| compound | functional | electron barrier [eV] |
|---|---|---|
| interface between Li(110) and zircon-structured HfSiO4(100) | ML-r2SCAN+rVV10 with HSE06 band edges | 1.63 |